Learned estimates of DFT results for possibly hypothetical materials (not calculations).

Crystal  Space group  Method  High-frequency dielectric constant ε$_∞$
KCa$_2$CoN$_2$  #136  ML-HSE06, on the structure from r2SCAN  5.0